Estimates for ideal, clean interfaces

## rhombohedral PdCoO₂(0001) on a cubic PbS(111) substrate
surrogate r2SCAN+rVV10 results
remark: this method failed a lab check: work of separation
ideal work of separation: 1.44 J m⁻²